Surrogate-model predictions

[ML-predicted r²SCAN+rVV10] cubic Ir(100) covered by cubic BaMoO3(110): separation work = 2.33 J/m²
[ML-predicted r²SCAN+rVV10] R-3m Sb(0001) on I4/mcm TiSb2(110): separation work = 0.83 J/m²
[ML-predicted r²SCAN+rVV10] tetragonal CuAu(001) covered by pyrite-type PdSb2(100): separation work = 2.28 J/m²
[ML-predicted r²SCAN+rVV10] I-43d Y2C3(110) on Fm-3m PbS(110) (remark: this method failed a lab check: work of separation): separation work = 1.89 J/m²
[ML-predicted r²SCAN+rVV10] tetragonal Ba4Sb2O(001) covered by rhombohedral YI3(0001): separation work = 0.23 J/m²
[ML-predicted r²SCAN+rVV10] Fm-3m Au(111) on P4/nmm LaCuOS(101) (remark: this method failed a lab check: work of separation): separation work = 0.97 J/m²
[ML-predicted r²SCAN+rVV10] tetragonal Si3Ge(112) [diamond structure (110)] covered by cubic RbAu(100): separation work = 1.54 J/m²
[ML-predicted r²SCAN+rVV10] hexagonal Ti(0001) covered by orthorhombic ScGe(010): separation work = 2.77 J/m²